Estimates, from a fitted model

Columns: ML-estimated heat conductivity [W m⁻¹ K⁻¹]; ML-estimated bulk modulus [GPa]; ML-estimated Debye characteristic temperature [K]
Sn2GeSe3S2 | 1.11, 25.1, 190
Cu₃NbS₃.₉₄Se₀.₀₆ | 3.84, 43.1, 290
GeO₃ | 7.1, 35.3, 360
cubic Cd₀.₄₄Hg₀.₅₆Te [F-43m, no. 216] | 1.16, 39.8, 140
Ba₃Ta₂Se₈ | 0.53, 42.8, 180
Sr₃Ag₉Sb₂As₃ | 0.73, 56, 190
LiY₀.₉₉Er₀.₀₁F₄ | 5.6, 81, 430
Yb₆WO₁₂ | 2.66, 162, 400
As₀.₀₁P₀.₉₉ | 20.8, 25.6, 300
TaNb₃Co₄O₁₄ | 1.97, 167, 470
Zr₂Zn₃S₇ | 1.58, 55, 300
BaLu₂Mg₃V₂O₁₂ | 2.69, 106, 450
Ca0.92Ni0.08F2 | 4.83, 85, 520
K₂TaAg₄Bi₉S₁₉ | 0.53, 42.3, 180
Al0.06In0.94Sb | 6.0, 47.3, 210
FeSbAs | 6.3, 103, 420
Zr₂Co₁₂Sb₇ | 2.14, 141, 340
CoPTe | 9.9, 128, 440
Sr₃GaFe₂As₃P₂ | 2.12, 60, 280
Sr₃Cu₂(BrO₂)₂ | 3.01, 66, 310
Ba₀.₄₆Ce₀.₀₀₁F₂.₅₄ | 1.06, 22.7, 200
Na₂Cu₃Se₄O₁₂ | 2.28, 34.0, 290
Cs₂S₆Se₂Sn₃Zn | 0.64, 20.1, 170
orthorhombic Sn₈GeSb₆ [Pna2₁, no. 33] | 8.6, 42.3, 190